Estimates, from a fitted model

Columns: ML-estimated band-gap energy [eV]; ML-estimated incompressibility [GPa]; ML-estimated formation enthalpy [eV per atom]; ML-estimated Debye characteristic temperature [K]
WSe$_{2}$Cl$_{12}$: 2.4 11.5 -0.63 147
Cs$_{0.7}$Rb$_{0.3}$SnBr$_{2}$Cl: 2.2 15.3 -1.43 139
NaCoHfSe$_{3}$: 0.8 41.9 -1.13 204
Ba$_{3}$Mg$_{4}$Ag$_{6}$Ge$_{5}$S$_{20}$: 2.7 46.7 -1.01 256
Cu$_{3}$Sb$_{0.7}$Sn$_{0.3}$S$_{4}$: 0.9 69 -0.32 292
HgEr$_{2}$Se$_{4}$ (Pnma, orthorhombic): 1.4 62 -1.55 176
BiIO$_{2}$Zn: 2.8 43.8 -1.25 195
BaHg$_{3}$(SCl$_{2}$)$_{2}$: 2.9 27.1 -1.21 149